According to ML-r²SCAN+rVV10 with HSE06 band edges, Au (111) on top of CaF2 (111) has an electron barrier height of 4.79 eV. According to ML-r²SCAN+rVV10, quasi-harmonic to first order, Ag19La13Bi8S40 (space group P1, triclinic) has an average linear CTE at 300 K (r2SCAN) of 10.1 ppm/K.